Surrogate-model predictions

When a Hf vacancy next to a Mn interstitial in monoclinic HfO2 (P21/c) is calculated with ML-predicted HSE06 (remark: shallow levels aren't counted), the +1/-1 level below the conduction band minimum is 3.74 eV.